Machine-learning estimates, not calculations

Q: What does ML-estimated HSE06 give for Cl replacing a C atom paired with O at a C site in 4H-SiC (P63mc)?
A: The equilibrium binding energy at mid-gap is -0.05 eV.

Q: What does estimated HSE06 give for Al on Y's site next to Mg on Y's site in cubic Y2O3 (Ia-3)?
A: The equilibrium binding energy at the conduction band's bottom is -0.03 eV.

Task: estimate the ML-estimated HSE06 result for an extra O atom between lattice sites as a nearest neighbour of Ag at a site normally held by Si in Si-I.
Answer: energy released by the reaction Ag_Si(-1) + O_i(0) → Ag_Si–O_i(-1) 0.5 eV

Task: estimate the surrogate HSE06 result for a vacancy of O next to interstitial Fe in bixbyite In2O3.
Answer: binding energy (positive if they attract) (v_O(+1) + Fe_i(+1) → v_O–Fe_i(+2)) 0.5 eV

Q: What does ML-estimated HSE06 give for the nearest-neighbour pair of interstitial Na and the Ti-on-Zn substitution in cubic ZnS?
A: The binding energy for E_F pinned at mid-gap is -0.2 eV.

Task: estimate the ML-HSE06 result for P on the Si sublattice immediately neighbouring the Cr interstitial in α-quartz SiO2.
Answer: neutral binding energy 1.94 eV

Task: estimate the ML-estimated HSE06 result for the La_Ga-C_i pair in wurtzite GaN (remark: shallow levels aren't counted).
Answer: +1/0 level, VBM-referenced 1.92 eV

Task: estimate the estimated HSE06 result for a complex of an extra, interstitial Cl atom and interstitial O in cubic Sc2O3 (Ia-3).
Answer: energy released by the reaction Cl_i(+1) + O_i(0) → Cl_i–O_i(+1) 0.41 eV